Machine-learning estimates, not calculations

SnO2, +3 state of Br_O + V_O complex, rutile by surrogate r2SCAN → migration barrier 2.17 eV
HfO2 in Pca21, Li-on-Hf substitution immediately neighbouring La on the Hf sublattice by ML-estimated HSE06 → binding energy evaluated at the host's own trapped hole's level 0.95 eV